Surrogate-model predictions

the I-42m Cu2CdSnTe4(101)/Pnnm FeP2(001) interface was studied in estimated r²SCAN+rVV10, where its work of interfacial separation equals 1.42 J/m2. Within estimated r²SCAN+rVV10, the P63/mmc ZrNi3(0001)/P-3m1 La2O3(0001) interface (remark: this method failed a lab check: work of separation) is found to have a work of interfacial separation of 1.69 J/m2. Within estimated r²SCAN+rVV10, the interface between Re(0001) and Mo-terminated SrMoO3(001) (remark: this method has passed no lab check, and failed one on pairs that react) is found to have a work of separation (WoS) of 2.83 J/m2. Within estimated r²SCAN+rVV10, the R-3m PtTe(0001)/P-62m TaN(10-11) interface is found to have a work of interfacial separation of 1.12 J/m2. Within estimated r²SCAN+rVV10, Im-3m W(111) on Cmcm CaAg(001) is found to have a work of interfacial separation of 2.39 J/m2. the R-3m Bi(0001)/P-3m1 Mg3Sb2(10-11) interface was studied in estimated r²SCAN+rVV10 (remark: this method failed a lab check: work of separation), where its work of interfacial separation equals 0.46 J/m2. Within estimated r²SCAN+rVV10, the Pnma Cr3C2(100)/I-42d AgAlS2(101) interface (remark: this method failed a lab check: work of separation) is found to have a work of interfacial separation of 2.25 J/m2. Pd(111) on Mo5Si3(101) (W5Si3 structure) was studied in estimated r²SCAN+rVV10 (remark: this method has passed no lab check, and failed one on pairs that react), where its work of separation (WoS) equals 4.51 J/m2. the Fm-3m Ag(100)/Pm-3m KTaO3(100) interface was studied in estimated r²SCAN+rVV10 (remark: this method failed a lab check: work of separation), where its work of interfacial separation equals 0.45 J/m2. Within estimated r²SCAN+rVV10, the F-43m BP(111)B/R-3m RbLaO2(0001) interface is found to have a work of interfacial separation of 0.63 J/m2. I-4 Ni3P(110) on Immm V3B4(001) was studied in estimated r²SCAN+rVV10, where its work of interfacial separation equals 4.96 J/m2. Within estimated r²SCAN+rVV10, the interface between CoAl(110) and NiSi(210) (remark: this method has passed no lab check, and failed one on pairs that react) is found to have a work of separation (WoS) of 3.51 J/m2.